Estimates, from a fitted model

Columns: ML-estimated band gap [electronvolts]; ML-estimated static dielectric constant; ML-estimated volume per atom [Å³]
As₅CoMg₂Si₂, 0.98, 16, 20
Rb₄Mg(GeSe₃)₂, 2.36, 8, 32
Ag₂MoO₇Si [P2₁, no. 4], 2.17, 10, 13.7
CuP₁₅, 1.34, 11, 21
Ga₇NdO₁₂, 4.72, 14, 11.0
Ga3Te1.3Se1.7, 1.74, 10, 27
Na₂NiSn₃S₈ [Fd-3m, no. 227], 1.44, 12, 22
CeOGaSe₂ [P4/nmm, no. 129], 1.31, 18, 21
Sr₂Mn₂ZnS₂O₂, 2.07, 18, 17.2
SrYbSn0.4Si3.6N7, 3.33, 14, 11.9
Ho₀.₃₈Dy₀.₆₂FeO₃, 1.92, 26, 11.4
Tb6Eu2Se3S9, 1.50, 15, 24
AlAs₀.₇Sb₀.₃, 1.75, 11, 24
Nb0.33Ti0.67S3, 0.94, 13, 19.7
RbCu₃O₂, 2.17, 6.9, 19.5
CuC₀.₉₉S₀.₉₉N₀.₉₈I₀.₀₂ [R3m, no. 160], 3.85, 5.2, 17.2
YPSe3O, 2.38, 10, 24
Al₅Cd₄CsS₁₂, 3.43, 9, 24
NaIn(NbO₃)₄, 3.42, 40, 11.7
Sn0.2Pb0.8Se2O6, 4.01, 18, 15.0
Zn₂Si, 0.90, 20, 17.4
KMgSn, 0.42, 17, 32
Li₂MgI₄, 5.02, 10, 31
Na₀.₈₅Tl₀.₁₅CrO₂, 2.72, 13, 10.8